crystal	space group	case	method	remark	result
SrMg6Sn6	Immm, #71	-	ML-r2SCAN	-	formation energy -0.2 eV atom⁻¹
La5SbS4 (1 0 5) surface	Immm, #71	-	ML-r2SCAN	-	work function 2.4 eV
β-In0.25Ga1.75O3/β-Al1.25Ga0.75O3 on β-AlGaO3(001)	-	-	an ML model of a dielectric-dependent hybrid + SOC	this method failed a lab check	valence-band edge of β-In0.25Ga1.75O3 above that of β-Al1.25Ga0.75O3 0.3 eV
a-Al38.8La1.2O60	-	-	ML-r2SCAN	a learned potential made the glass	formation energy -3.1 eV atom⁻¹
Ca2Sc2O5	Ima2	Ca and Sc on each other's sites, charge: 0	ML-r2SCAN	-	E_f (close antisite pair) 1.6 eV
ordered AuGa1.5Al0.5	P-4m2, #115	-	ML-r2SCAN	-	electrical resistivity at 300 K 9 μΩ·cm
NbRh4Ba3	Im-3m, #229	-	ML-r2SCAN	-	formation energy -0.2 eV atom⁻¹
BaSr2Ta2O8	P63cm, #185	-	ML-r2SCANh	-	electronic dielectric constant 3.4
amorphous Ni oxynitride with 22% N	-	-	ML-r2SCAN	a learned potential made the glass	static dielectric constant 14
Ba2ZnAsP (0 0 1) surface	C2/m, #12	-	ML-r2SCAN	-	valence band maximum below the vacuum level 2.5 eV
β-Ga1.5Al0.5O3/β-In0.25Al0.75GaO3 heterojunction, strained to β-Al1.5In0.5O3 (001)	-	-	an ML model of a dielectric-dependent hybrid + SOC	this method failed a lab check	valence-band edge of β-Al0.5Ga1.5O3 above that of β-Al0.75In0.25GaO3 0.1 eV
a-Ge31.9Y1.7O66.4	-	-	an ML model of a learned potential	-	density 3.2 g/cm³
Cr3Ba/amorphous HfO2 stack	-	-	ML-r2SCAN	a learned potential made the glass; this method failed a lab check	metal gate effective work function 3.3 eV
a-GeTeSe (atomic ratio Ge:Te:Se = 34:57:9)	-	-	ML-r2SCAN+rVV10	a learned potential made the glass	Young's modulus 22 GPa
TiN(001)/MgGa2O4(001)	-	-	ML-r2SCAN+rVV10 with HSE06 band edges	-	Schottky barrier Φ_n 0.5 eV
crystalline Pt3Ru/amorphous ZrO2 stack	-	-	ML-r2SCAN	a learned potential made the glass	unrelaxed work of separation 1.5 J/m^2
Ta	Im-3m	dilute Sb solute	ML-r2SCAN	-	ΔH_sol (elemental solute reference) -0.5 eV
amorphous B63Y30P7 oxide	-	-	ML-r2SCAN	a learned potential made the glass	static dielectric constant 8
ordered Yb4Ni10Sn10.5Ge10.5	P-1, #2	-	ML-r2SCAN	-	plasma frequency ω_p 2.3 eV
Ba3ZrO5	P4/mmm, #123	native O interstitial (O_i)	ML-r2SCAN with HSE06 band edges	further charges may be stable	(0/-) CTL above the VBM 1.4 eV
PtS	P42/mmc	F on S's site	ML-r2SCAN with HSE06 band edges	further charges may be stable	(+/0) CTL above the VBM 1.4 eV
Sc6Ga8Te3C3	P4/mmm, #123	-	ML-r2SCAN	-	G 48 GPa
monolayer Bi2Te3 on As(01-12)	-	-	ML-r2SCAN+rVV10 with HSE06 band edges	this method failed a lab check	Schottky barrier Φ_n -0.5 eV
Zr4BN2 (1 0 0) surface	I4/mmm, #139	-	ML-RPBE	-	RPBE adsorption energy of S -3.4 eV
CdZn4Te4O	P21	-	ML-r2SCAN and r2SCAN+rVV10	-	electronic dielectric constant 7.6
SrCeP2	R-3m	-	ML-r2SCAN+rVV10	-	effective mass of electrons 24 m_e
Ga0.375In0.625As/Cd0.5625Mg0.4375S0.25Se0.75 heterojunction, strained to In0.25Al0.75As (001)	-	-	ML-HSE06 + SOC	this method failed a lab check	valence-band edge of In0.625Ga0.375As above that of Cd0.5625Mg0.4375S0.25Se0.75 1.3 eV
Co2OF3	Cm	Co migration by the vacancy mechanism, charge: 2, path: the easiest	ML-r2SCAN+U on a learned potential's paths	-	diffusion energy barrier 0.9 eV
RbCdAs	P4/nmm, #129	temperature: 300 K	ML-r2SCAN+rVV10	-	k_L (no isotope scattering) 1.8 W/(m K)
ErCuW2O8 (0 1 0) surface	P-1, #2	-	ML-r2SCAN	4f levels left out	valence band maximum below the vacuum level 5.6 eV
CaMg3SiN4	I41/a, #88	-	ML-r2SCAN	without LO-TO splitting	highest-frequency Γ mode without LO–TO splitting 883 cm^-1
Nd4MgIr	P-6, #174	-	ML-r2SCAN	-	plasma frequency ω_p 1.9 eV